All values below are estimates from a machine-learned model of what the named method would give, not calculations or measurements. Some random noise has been added.

The ML-DFT-r2SCAN segregation energy (final minus initial energy as the dopant leaves the semiconductor interior for the best interface site) for a single boron interstitial at the interface that Si(100) forms with La (remark: an idealized interface) is -3.6 eV.
With the ML-r2SCAN+rVV10 functional, the relaxed separation work for a layer of Ir(111) on a substrate of Na$_2$O(111) with fluorine at a dose of 7.7e14 cm^-2 sandwiched between them (remark: this method failed a lab check: a work of adhesion's change between two substrates) works out to about 1.0 J/m².
Question: For Pd(001) in contact with CdF$_2$(111) across an interface containing hydrogen at a dose of 8.0e14 cm^-2 (remark: this method failed a lab check: a work of adhesion's change between two substrates), what is the relaxed separation work (lower of the values for leaving the impurity on the film or on the substrate) in ML-r2SCAN+rVV10? Answer: about 0.8 J/m².
Property: pair binding energy (neutral pair from neutral constituents, isolated defects minus complex); system: C on Te's site next to Re on Cd's site in zinc-blende CdTe (F-43m); ML-DFT-HSE06 value: about 3.2 eV.
For the gold–tantalum complex (Au_Si–Taᵢ) in zinc-blende Si₀.₅Ge₀.₅ (ordered alloy phase), the ML-DFT-HSE06 complex binding energy (neutral defects, positive if bound) is 1.7 eV.
The ML-DFT-HSE06 number for the binding energy (positive if they attract) (between neutral defects) of Mg on Ca's site next to interstitial W in CaF2 (Fm-3m) is about 1.75 eV.
Note on an interface holding 9.2 atoms/nm² of chlorine between Bi(0001) and CoSi$_2$(110) (remark: this method has passed no lab check, and failed one on pairs that react): relaxed separation energy per unit area with ML-r2SCAN+rVV10 is 0.5 J/m².
Within ML-DFT-r2SCAN, the best-site segregation energy for one cobalt atom in an interstitial position located at the Si(100)/Li boundary (remark: an idealized interface) comes to about -1.0 eV.
With the ML-DFT-r2SCAN functional, the segregation energy for antimony at a site normally held by Ge at the interface of Ge(110) with an overlayer of Lu$_3$Si$_5$ (AlB2 type with ordered vacancies) (remark: an idealized interface) works out to about -0.95 eV.
For reference, the ML-DFT-HSE06 pair binding energy (neutral defects, isolated defects minus complex) for the (Nb_i + P_O) complex in rutile titanium(IV) oxide is 1.8 eV.
We consider the (Pd_Si + Ru_i) complex in silicon, for which the ML-DFT-HSE06 binding energy (positive if they attract) (between neutral defects) is 2.2 eV.
The short answer is that the ML-DFT-r2SCAN relaxed adhesion energy (work per area to split the interface, minimized over which surface keeps the impurity) for the Ag(001)/TeO$_2$(101) stack with carbon impurities at 9.3e14 cm⁻² between the layers (remark: not checked against measurements) is 0.4 J/m².
The value we adopt for the ML-DFT-r2SCAN best-site segregation energy of the tantalum interstitial at the interface of YB$_{12}$ on Si(110) (remark: an idealized interface) is -2.4 eV.
